Surrogate-model predictions for materials that may not exist (not first-principles results):

Crystal; Space group; Case; Method; Remark; Result
C₄H₂I₂Br₂; P2₁/c; -; ML-HSE06; -; estimated electronic band gap 3.94 eV
Sr3V2O8; R-3m; neutral V vacancy, V-rich; ML-r²SCAN; -; defect formation enthalpy ΔHf 13.08 eV
Ga₁₀In₃Al₅B₂Sb₂₀; P2₁/c; -; ML-r2SCAN+rVV10; -; electron band mass 0.161 m_0
CuHf₂CaPoN₃; P4₂/nmc; -; ML-r²SCAN; -; heat of formation -1.39 eV/atom
Co₃In₂₄Tl₂Na₄; P3̄; -; ML-r²SCAN; -; G-modulus 16.3 GPa
MgWScN; Pmm2; -; ML-r²SCAN; -; ρ(300 K) 23.3 μΩ-cm
Dy₃SbS₂; Immm; (001) facet; ML-r²SCAN; -; E_vac − EF 2.78 eV
NaAlO₂ (sodium aluminum dioxide); R3̄m; (101̄4) facet; ML-r2SCAN+rVV10; -; valence band maximum below the vacuum level 5.26 eV
Sn₂MgO₅; Cmcm; lithium substitutional on magnesium (Li_Mg), Δμ at the growth limit of lowest defect ΔHf; ML-r2SCAN with HSE06 band edges; further charges may be stable; energy of defect formation with the Fermi level at the gap centre 1.33 eV
LaGaO3/YAlO3 on BiScO3(001); -; -; an ML model of a dielectric-dependent hybrid + spin-orbit coupling; this method failed a lab check; electron barrier from LaGaO₃ into YAlO₃ 1.18 eV
LiF; Cmce; -; ML-r²SCAN; -; high-frequency dielectric constant ε∞ 1.96
GaTeSe₂; P1; (101̄) facet; ML-r²SCAN; -; valence band maximum below the vacuum level 5.37 eV
Th4GeTe4; Pbam; -; ML-r2SCAN+rVV10; without LO-TO splitting; highest phonon wavenumber at q = 0 (without LO–TO splitting) 181 cm-1
AlSb/Al₀.₇₅Ga₀.₂₅Sb heterojunction on In₀.₆₈₇₅Ga₀.₃₁₂₅As(001); -; -; ML-HSE06 + spin-orbit coupling; this method failed a lab check; hole barrier from AlSb into Al₀.₇₅Ga₀.₂₅Sb -0.12 eV
cubic SiC₂N₄(110)/hexagonal InGaO₃(101̄0) heterojunction, coincidence cell 2; -; -; ML-r2SCAN+rVV10 with HSE06 band edges; -; hole barrier from SiC₂N₄ into InGaO₃ 0.18 eV
Nb2NiOsSn2; I-42d; -; ML-r²SCAN; -; electron band mass 0.51 m_0
orthorhombic perovskite LaCrO₃(001)/cubic CdTe(110) heterojunction; -; -; ML-r2SCAN+rVV10 with HSE06 band edges; -; hole barrier from LaCrO₃ into CdTe -1.28 eV
amorphous B0.6Zn0.4O0.79N0.34 on 4H-SiC; -; -; ML-r2SCAN with hybrid band edges; "a learned potential made the glass; this method failed a lab check"; electron injection barrier 1.06 eV
Ni₈CdZn₃Al₄As₄; P3̄m1; -; ML-r²SCAN; -; estimated electronic band gap 0.00 eV
OsSn₂Ag₃Lu₂; P4mm; -; ML-r2SCAN+rVV10; -; G-modulus 40.9 GPa
double perovskite barium gadolinium niobate; I4/m; -; ML-r²SCAN; -; static dielectric constant κ 48.4
Sr3Sn5; Cmcm; (110) surface; ML-r²SCAN; -; E_vac − EF 3.27 eV
Cmcm Ta3N5(110) on I4/mcm AgAuF4(100); -; -; ML-r2SCAN+rVV10 with HSE06 band edges; -; hole barrier from Ta₃N₅ into AgAuF₄ 0.81 eV
Nb₂Cd₄O₉; P3c1; -; ML-r²SCAN; -; B0 142 GPa
Li3ZrTaTlN2F7; P-3m1; -; ML-r²SCAN; -; electron band mass 1.32 m_0
K6La2Al6Tl2In31O32; P63/m; -; ML-r²SCAN; -; B0 46.0 GPa
AlAuSc; Pnma; neutral aluminum vacancy (V_Al), in the aluminum-rich limit; ML-r²SCAN; -; defect formation enthalpy ΔHf 2.03 eV
ML PdS₂ in contact with Ir(110); -; -; ML-r2SCAN+rVV10 with HSE06 band edges; this method failed a lab check; n-type Schottky barrier height 0.84 eV
hexagonal CaAgP(101̄0)/scheelite-type CaWO₄(112) heterojunction; -; -; ML-r2SCAN+rVV10 with HSE06 band edges; -; hole barrier from CaAgP into CaWO₄ 4.98 eV
D0a Cu₃Al(001) contact to cubic NaCl(110); -; -; ML-r2SCAN+rVV10 with HSE06 band edges; this method failed a lab check; n-type Schottky barrier height 2.57 eV
ScZr₂CN; P4/nmm; (110) facet; ML-r²SCAN; -; E_vac − EF 3.17 eV
FeCoB metallic glass (atomic ratio Fe:Co:B = 50:29:21); -; -; ML-r²SCAN; "a learned potential made the glass; the modulus is about 15% above a fully relaxed glass's"; Young's modulus of elasticity 180 GPa